Surrogate-model predictions

[ML-r2SCAN+rVV10] LiZnN (110)/cubic GeTe (110): work of separation = 1 J/m²
[ML-r2SCAN+rVV10] SrCaSn (100)/InGaSb2 (100) [zincblende (110)]: work of separation = 0.99 J/m²
[ML-r2SCAN+rVV10] Ag (110)/ZnGeAs2 (101) (remark: this method failed a lab check: work of separation): work of separation = 1.08 J/m²
[ML-r2SCAN+rVV10] P-6m2 NbN(10-11) on Imm2 Cu2GeTe3(121): work of separation = 2.38 J/m²
[ML-r2SCAN+rVV10] LuMg (110)/ZrPtGe (101): work of separation = 3.12 J/m²
[ML-r2SCAN+rVV10] CoPt (101)/Pd4Se (100): work of separation = 3.17 J/m²
[ML-r2SCAN+rVV10] ScAlN2 (010) [wurtzite (10-10)]/CuAlTe2 (110): work of separation = 1.25 J/m²
[ML-r2SCAN+rVV10] GaF3 (10-14)/trigonal GeO2 (01-11): work of separation = 1.4 J/m²
[ML-r2SCAN+rVV10] LuMg (100)/InN (11-20) (remark: this method failed a lab check: work of separation): work of separation = 3.38 J/m²
[ML-r2SCAN+rVV10] CoSi2 (111)/As (0001): work of separation = 1.17 J/m²
[ML-r2SCAN+rVV10] NiSi (111)/BaPd (111): work of separation = 2.51 J/m²
[ML-r2SCAN+rVV10] Ca (110)/CoB (210): work of separation = 2.62 J/m²
[ML-r2SCAN+rVV10] ZnTe (110)/cubic CuI (100): work of separation = 0.23 J/m²
[ML-r2SCAN+rVV10] ZrTe (10-10)/Na3OCl (110) (remark: this method failed a lab check: work of separation): work of separation = 0.39 J/m²
[ML-r2SCAN+rVV10] Cu (001)/Al-terminated Ti3AlC2 (0001) interface (remark: this method has passed no lab check, and failed one on pairs that react): work of separation = 3.37 J/m²
[ML-r2SCAN+rVV10] Zr5Si3 (10-11)/Ta (110): work of separation = 3.81 J/m²
[ML-r2SCAN+rVV10] Pt2B (0001)/cubic C (111) (remark: this method failed a lab check: work of separation): work of separation = 4.37 J/m²
[ML-r2SCAN+rVV10] Pb (111)/ZnO (11−20) interface (remark: this method failed a lab check: a work of adhesion's change between two substrates): work of separation = 0.73 J/m²
[ML-r2SCAN+rVV10] Cu3Au (111)/ilmenite-type CaSnO3 (0001) (remark: this method failed a lab check: work of separation): work of separation = 0.75 J/m²
[ML-r2SCAN+rVV10] Nb (110)/CaGeN2 (100) (remark: this method failed a lab check: work of separation): work of separation = 4.13 J/m²
[ML-r2SCAN+rVV10] CaO2H2 (0001)/BaMg2Sb2 (0001): work of separation = 0.57 J/m²
[ML-r2SCAN+rVV10] YGe (111)/TiSe2 (0001): work of separation = 1.04 J/m²
[ML-r2SCAN+rVV10] Re (10-10)/LaTe (100): work of separation = 2.54 J/m²
[ML-r2SCAN+rVV10] CdP2 (010)/Ca4As2O (001): work of separation = 0.8 J/m²
[ML-r2SCAN+rVV10] Pnma NiSi(001) on Pm-3m TmAu(100): work of separation = 3.74 J/m²
[ML-r2SCAN+rVV10] Ca3WO6 (010)/perovskite CaSnO3 (001): work of separation = 2.66 J/m²
[ML-r2SCAN+rVV10] PaAs2 (001)/Cr3C2 (001): work of separation = 3.19 J/m²
[ML-r2SCAN+rVV10] LuIr2 (111)/In (101): work of separation = 2.5 J/m²
[ML-r2SCAN+rVV10] CaHI (001)/MgBr2 (0001): work of separation = 0.16 J/m²
[ML-r2SCAN+rVV10] Au (111)/Ni2Si (101) interface (remark: this method has passed no lab check, and failed one on pairs that react): work of separation = 2.74 J/m²
[ML-r2SCAN+rVV10] Pt3Ge2 (001)/AlNbO4 (001) (remark: this method failed a lab check: work of separation): work of separation = 0.43 J/m²
[ML-r2SCAN+rVV10] HfSiS (001)/Pt (100): work of separation = 2.06 J/m²